Task: estimate the ML-r2SCAN+rVV10 result for Fm-3m Li2S(111) on Fd-3m ZnGa2O4(100) (remark: this method failed a lab check).
Answer: work of separation 1.29 J/m²

Task: estimate the ML-r2SCAN+rVV10 result for a SrMg2Bi2 (0001)/SrSi6N8 (010) stack (remark: this method failed a lab check).
Answer: work of separation 1.38 J/m²

Q: What does ML-r2SCAN+rVV10 give for Fm-3m NaCl(100) on P-4m2 Si3Ge(110) [diamond structure (100)] (remark: this method failed a lab check)?
A: The work of separation is 0.28 J/m².

Task: estimate the ML-r2SCAN+rVV10 result for a Bi4Se3 (0001)/RuS2 (100) stack, fit 2 (remark: this method failed a lab check).
Answer: work of separation 0.64 J/m²

Task: estimate the ML-r2SCAN+rVV10 result for Fm-3m LaS(100) on R-3m RbLaS2(10-14) (remark: this method failed a lab check).
Answer: work of separation 0.70 J/m²

Q: What does ML-r2SCAN+rVV10 give for a V2AlC (0001)/XeF2 (101) stack (remark: this method failed a lab check)?
A: The work of separation is 5.00 J/m².

Q: What does ML-r2SCAN+rVV10 give for a NiB (111)/NdZn (111) stack (remark: this method failed a lab check)?
A: The work of separation is 3.07 J/m².

Task: estimate the ML-r2SCAN+rVV10 result for a bcc W (110)/TaRu (110) stack, fit 4 (remark: this method failed a lab check).
Answer: work of separation 5.93 J/m²

Task: estimate the ML-r2SCAN+rVV10 result for Cmce Ba2PdF6(100) on Pm-3m SrTiO3(110) (remark: this method failed a lab check).
Answer: work of separation 1.62 J/m²

Task: estimate the ML-r2SCAN+rVV10 result for a BaF2 (110)/BaPd (111) stack (remark: this method failed a lab check).
Answer: work of separation 0.69 J/m²

Q: What does ML-r2SCAN+rVV10 give for a Cu2HgSiTe4 (110)/GdGaO3 (100) stack (remark: this method failed a lab check)?
A: The work of separation is 0.67 J/m².

Q: What does ML-r2SCAN+rVV10 give for a Ta2Si (101)/YScO3 (110) stack (remark: this method failed a lab check)?
A: The work of separation is 2.14 J/m².

Task: estimate the ML-r2SCAN+rVV10 result for a CaZrO3 (001)/GaP (110) stack (remark: this method failed a lab check).
Answer: work of separation 1.43 J/m²

Task: estimate the ML-r2SCAN+rVV10 result for a BaF2 (111)/CaMoO4 (001) stack (remark: this method failed a lab check).
Answer: work of separation 0.70 J/m²

Task: estimate the ML-r2SCAN+rVV10 result for P-6m2 MoC(10-11) on Pm-3m NbIr3(100) (remark: this method failed a lab check).
Answer: work of separation 5.50 J/m²

Task: estimate the ML-r2SCAN+rVV10 result for Immm LiC(112) on P63/mmc MoTe2(0001) (remark: this method failed a lab check).
Answer: work of separation 0.29 J/m²

Task: estimate the ML-r2SCAN+rVV10 result for I4/mcm W5Si3(100) on P4/nmm ZrS(001) (remark: this method failed a lab check).
Answer: work of separation 1.57 J/m²

Task: estimate the ML-r2SCAN+rVV10 result for P4/nmm BaZrN2(001) on Fd-3m Si(100), fit 2 (remark: this method failed a lab check).
Answer: work of separation 1.32 J/m²

Task: estimate the ML-r2SCAN+rVV10 result for a ZrW2 (110)/InSe (0001) (P6_3/mmc) stack (remark: this method failed a lab check).
Answer: work of separation 2.27 J/m²

Task: estimate the ML-r2SCAN+rVV10 result for a Tm2O2S (0001)/trigonal La2O3 (0001) stack (remark: this method failed a lab check).
Answer: work of separation 2.18 J/m²

Task: estimate the ML-r2SCAN+rVV10 result for an In (110)/Ag2BaSnSe4 (100) stack (remark: this method failed a lab check).
Answer: work of separation 0.58 J/m²

Task: estimate the ML-r2SCAN+rVV10 result for F-43m InP(100) on P21/c NdS2(100) (remark: this method failed a lab check).
Answer: work of separation 0.86 J/m²

Q: What does ML-r2SCAN+rVV10 give for Pnma PtSi(100) on Fm-3m CdO(100) (remark: this method failed a lab check)?
A: The work of separation is 2.18 J/m².

Q: What does ML-r2SCAN+rVV10 give for a hexagonal GaN (11-20)/CuGaS2 (101) stack (remark: this method failed a lab check)?
A: The work of separation is 0.91 J/m².

Q: What does ML-r2SCAN+rVV10 give for Cmc21 BaMgF4(010) on Fd-3m ZnRh2O4(110) (remark: this method failed a lab check)?
A: The work of separation is 0.99 J/m².

Q: What does ML-r2SCAN+rVV10 give for a Zn2V2O7 (021)/rhombohedral CuAlO2 (01-12) stack (remark: this method failed a lab check)?
A: The work of separation is 1.07 J/m².

Task: estimate the ML-r2SCAN+rVV10 result for R3m NiS(11-20) on I4/mmm In(001), fit 4 (remark: this method failed a lab check).
Answer: work of separation 1.28 J/m²

Q: What does ML-r2SCAN+rVV10 give for P42/mnm MnF2(100) on I-4 ZnIn2Te4(001), fit 2 (remark: this method failed a lab check)?
A: The work of separation is 0.46 J/m².

Task: estimate the ML-r2SCAN+rVV10 result for an Y2SiO5 (11-1)/BaSe (100) stack (remark: this method failed a lab check).
Answer: work of separation 0.79 J/m²

Q: What does ML-r2SCAN+rVV10 give for a BaSiO3 (001)/Sr3SiO5 (110) stack (remark: this method failed a lab check)?
A: The work of separation is 0.98 J/m².

Task: estimate the ML-r2SCAN+rVV10 result for a KTaO3 (110)/Zn3P2 (100) stack (remark: this method failed a lab check).
Answer: work of separation 1.12 J/m²

Task: estimate the ML-r2SCAN+rVV10 result for a CoPt (101)/TiN (100) stack (remark: this method failed a lab check).
Answer: work of separation 2.40 J/m²